Neural-network predictions for materials that may not exist (not calculations):

Ba3ZnNb2O9 (space group P-3m1), Lu on Zn's site by ML-HSE06 (remark: further charges may be stable) => (1+/0) level relative to the valence band maximum 4.1 eV
orthorhombic CdCu2SiTe2Se2 (space group Fmm2), Mg_Cd center by ML-DD-RSH-CAM (remark: further charges may be stable) => (1+/0) level relative to the valence band maximum 0.0 eV
monoclinic Sn2Zn2As3P (space group C2), Al_Zn center by ML-r²SCAN+rVV10 with HSE06 band edges (remark: further charges may be stable) => (1+/0) level relative to the valence band maximum 1.0 eV
RhPS4 (space group I222), F on S's site by ML-DD-RSH-CAM (remark: further charges may be stable) => (1+/0) level relative to the valence band maximum 1.1 eV
tetragonal Zn2HgMgSe4 (space group I-42m), Fe_Zn center by ML-HSE06 (remark: further charges may be stable) => (1+/0) level relative to the valence band maximum 0.5 eV
monoclinic Ti4Lu2O11 (space group C2/c), H_i center by ML-r²SCAN with HSE06 band edges (remark: further charges may be stable) => (1+/0) level relative to the valence band maximum 4.0 eV
tetragonal Ga2AuAgS4 (space group I-4), N_S center by ML-r²SCAN with HSE06 band edges (remark: further charges may be stable) => (1+/0) level relative to the valence band maximum 0.1 eV
orthorhombic P17H28C17O14 (space group Fddd), F_O center by ML-HSE06 (remark: further charges may be stable) => (1+/0) level relative to the valence band maximum 1.3 eV